# Estimates from a network trained on simulations for possibly hypothetical materials (not first-principles results)

Within ML-r²SCAN, CuYZrS4 (Imma) is found to have a CB1–CB2 separation within the CBM spin channel of 0.28 eV. Within ML-r2SCAN+rVV10, K3CeSc2S6 (C2/m) is found to have a CB1–CB2 separation within the CBM spin channel of 0.10 eV. LiMnAs2O7 (P1) was studied in ML-r2SCAN+U, where its CB1–CB2 separation within the CBM spin channel equals 1.84 eV. Within ML-r²SCAN, Y3Np2PuO9 (C2/m) is found to have a CB1–CB2 separation within the CBM spin channel of 0.05 eV. KVSnSe4 (Pm) was studied in ML-r2SCAN+rVV10, where its CB1–CB2 separation within the CBM spin channel equals 0.14 eV. Within ML-r2SCAN+U, MnInPaO6 (P312) is found to have a CB1–CB2 separation within the CBM spin channel of 0.02 eV. PuTePb3IO9 (P-1) was studied in ML-r²SCAN, where its CB1–CB2 separation within the CBM spin channel equals 0.07 eV. TlNiRbCl4 (R-3) was studied in ML-r2SCAN+U+rVV10, where its CB1–CB2 separation within the CBM spin channel equals 0.01 eV. Cu2InPS4 (I-4) was studied in ML-r²SCAN, where its CB1–CB2 separation within the CBM spin channel equals 0.18 eV. Within ML-r2SCAN+U, NaCa8Zn7Co8F48 (P31m) is found to have a CB1–CB2 separation within the CBM spin channel of 0.07 eV. MnP2O7 (P-1) was studied in ML-r2SCAN+U, where its CB1–CB2 separation within the CBM spin channel equals 0.03 eV. Within ML-r2SCAN+U, LiCaMn3Co6O16 (C2/m) is found to have a CB1–CB2 separation within the CBM spin channel of 0.03 eV.